{"formula": "R-3m RbDyO2(0001) on R-3 MgTiO3(01-12)", "xc": "ML-r²SCAN+rVV10 with HSE06 band edges", "remark": "4f levels left out", "VBM of RbDyO₂ relative to MgTiO₃ [eV]": 3.8}